Estimates for ideal, clean interfaces

When ZrB12 (111) deposited on CdTe (110) is calculated with surrogate r2SCAN+rVV10 (remark: this method failed a lab check: work of separation), the interface separation energy is 0.94 J/m^2.
We ran surrogate r2SCAN+rVV10 on the Mo-terminated MoB2 (0001) (rhombohedral MoB2 type)–Pt (111) interface (remark: this method has passed no lab check, and failed one on pairs that react) and found that its work of interfacial separation per unit area is 4.96 J/m^2.
When Cu (111) deposited on RbLuSe2 (10-14) is calculated with surrogate r2SCAN+rVV10 (remark: this method failed a lab check: work of separation), the interface separation energy is 0.87 J/m^2.
When MgAg (110) deposited on ScAl3 (100) is calculated with surrogate r2SCAN+rVV10, the interface separation energy is 2 J/m^2.